Machine-learned estimates follow: all values approximate what the named method would give, and none is a calculation or measurement. Some random noise has been added.

The ML-HSE06 functional places the total association energy (energy released when the vacancy and all dopants come together, all species neutral) for the vacancy-dopant cluster C2Bi2V in Ge (Fd-3m) at 3.9 eV.
Estimated total complex binding energy (summed formation energies of the neutral constituents minus that of the neutral cluster) for a vacancy with one B and three Mg on neighbouring lattice sites in germanium (ML-HSE06): about 2.9 eV.
Here the capture energy (drop in energy on adding one neutral interstitial to the neutral cluster) for an interstitial Mo atom trapped by the dopant-decorated vacancy Be3V in silicon is given by ML-HSE06 as about 2.4 eV.
Our ML-HSE06 estimate of the sequential binding energy (energy with which the preformed neutral cluster holds one further neutral interstitial) for a dopant-vacancy complex of composition CV in germanium with the B interstitial attached is about 5.47 eV.
The predicted interstitial detachment energy (cost of moving the added interstitial far from the cluster, all species neutral) for the defect in Ge made by adding a single Nb interstitial to a complex of one vacancy and two Be on adjoining lattice sites, using ML-HSE06, is 3.0 eV.
